Surrogate-model predictions for possibly hypothetical materials (not simulated directly):

compound  symmetry  functional  electron effective mass m* [m₀]
La<sub>2</sub>CoTlO<sub>6</sub>  P2<sub>1</sub>/c  ML-r2SCAN+U  1.37
K<sub>5</sub>NaO<sub>2</sub>Te  P4/mmm  ML-r2SCAN+rVV10  0.43
Cs<sub>3</sub>K<sub>3</sub>Cu<sub>3</sub>S<sub>2</sub>I<sub>5</sub>  P-1  ML-r2SCAN+rVV10  0.42
Sn<sub>26</sub>H<sub>34</sub>N<sub>2</sub>O<sub>4</sub>  P-1  ML-r2SCAN+rVV10  0.56
Rb2NiSe3  P21/c  ML-r2SCAN  2.33
In<sub>4</sub>Si<sub>6</sub>GeS<sub>12</sub>  P-6m2  ML-r2SCAN+rVV10  0.62
Be<sub>4</sub>GeP<sub>8</sub>  I4<sub>1</sub>/a  ML-r2SCAN  0.43
monoclinic C3H12PrAu  C2  ML-r2SCAN+rVV10  0.90
Cs<sub>3</sub>SrCdPbF<sub>9</sub>  P-1  ML-r2SCAN  0.92
Rb6AlSe3S14  C2/c  ML-r2SCAN+rVV10  4.5
CdZn<sub>7</sub>Te<sub>8</sub>O<sub>32</sub>  C2  ML-r2SCAN, without spin-orbit coupling, over all directions  0.31
Sc<sub>4</sub>Bi<sub>2</sub>S<sub>9</sub>  Pnma  ML-r2SCAN+rVV10  1.05